Task: estimate the ML-r2SCAN+rVV10 result for a Mg(0001) coating on NbN(110) (remark: this method failed a lab check).
Answer: work of separation 2.37 J/m²

Q: What does ML-DFT-r2SCAN give for orthorhombic Y$_3$Pd$_3$Ga$_8$ (space group Immm, No. 71)?
A: The ΔH$_f$ is -0.76 eV per atom.